compound, method, remark, energy of formation per atom [eV/atom]
a-TiSrSiOx (Ti:Sr:Si = 60:25:15), ML-r²SCAN, a learned potential made the glass, -3.09
amorphous Si64Sr27Ti9 oxynitride with 31% N, ML-r²SCAN, a learned potential made the glass, -2.45
amorphous Sb90Ti10 oxide, ML-r²SCAN, a learned potential made the glass, -1.85
a-YSiAlOx (Y:Si:Al = 61:21:18), ML-r²SCAN, a learned potential made the glass, -3.47
a-SiAlTaOx (Si:Al:Ta = 74:15:11), ML-r²SCAN, a learned potential made the glass, -2.93
a-SiSrAlOx (Si:Sr:Al = 53:33:14), ML-r²SCAN, a learned potential made the glass, -3.12
amorphous Si82La18 oxynitride with 16% N, ML-r²SCAN, a learned potential made the glass, -2.71
"a-As–Se–S (28 at.% As, 54 at.% Se and 18 at.% S)", ML-r²SCAN+D3, a learned potential made the glass, 0.01
amorphous Mg48As39Al13 oxide, ML-r²SCAN, a learned potential made the glass, -2.57
amorphous Si48Al30Sr22 oxide, ML-r²SCAN, a learned potential made the glass, -3.11
amorphous Sb55Sr45 oxide, ML-r²SCAN, a learned potential made the glass, -2.36
amorphous As56Y44 oxide, ML-r²SCAN, a learned potential made the glass, -2.70
"a-As–Sb–Te–Se (7 at.% As, 9 at.% Sb, 10 at.% Te and 74 at.% Se)", ML-r²SCAN+D3, a learned potential made the glass, 0.03
amorphous Sb22Ge28Si7Se43, ML-r²SCAN+D3, a learned potential made the glass, -0.10
amorphous As38Si10S52, ML-r²SCAN+D3, a learned potential made the glass, -0.21
a-MgSiTaAlOx (Mg:Si:Ta:Al = 72:19:5:4), ML-r²SCAN, a learned potential made the glass, -2.90
amorphous gallium aluminum oxide (Ga0.66Al0.34O1.5), ML-r²SCAN, a learned potential made the glass, -2.54
"a-Ga–Si–Te (9 at.% Ga, 6 at.% Si and 85 at.% Te)", ML-r²SCAN+D3, a learned potential made the glass, 0.02
a-AlMgSiTiOx (Al:Mg:Si:Ti = 60:18:15:7), ML-r²SCAN, a learned potential made the glass, -3.06
a-MgSiAlOx (Mg:Si:Al = 44:32:24), ML-r²SCAN, a learned potential made the glass, -2.97
"a-Si-Y-Al-O-N (cation ratio Si:Y:Al = 65:19:16, N/(N+O) = 0.14)", ML-r²SCAN, a learned potential made the glass, -2.81
amorphous silicon scandium oxide (Sc/(Si+Sc) = 0.12), ML-r²SCAN, a learned potential made the glass, -2.99
amorphous Ga53Sb7Si40, ML-r²SCAN+D3, a learned potential made the glass, -0.40
"a-Mg-Si-Y-O-N (cation ratio Mg:Si:Y = 41:33:26, N/(N+O) = 0.19)", ML-r²SCAN, a learned potential made the glass, -2.78
"a-Si–Te–Se (25 at.% Si, 65 at.% Te and 10 at.% Se)", ML-r²SCAN+D3, a learned potential made the glass, -0.02
amorphous Sb93Sc7 oxynitride with 13% N, ML-r²SCAN, a learned potential made the glass, -1.60
"a-Si–Te–Se–S (11 at.% Si, 72 at.% Te, 12 at.% Se and 5 at.% S)", ML-r²SCAN+D3, a learned potential made the glass, 0.00
amorphous Si57Ti23Ta20 oxynitride with 29% N, ML-r²SCAN, a learned potential made the glass, -2.32
a-AlSiTaOx (Al:Si:Ta = 57:35:8), ML-r²SCAN, a learned potential made the glass, -3.02
a-SrSiAlOx (Sr:Si:Al = 44:39:17), ML-r²SCAN, a learned potential made the glass, -3.18
amorphous Al73Sc18Sb9 oxide, ML-r²SCAN, a learned potential made the glass, -3.07
a-Ga–Se (31 at.% Ga and 69 at.% Se), ML-r²SCAN+D3, a learned potential made the glass, -0.41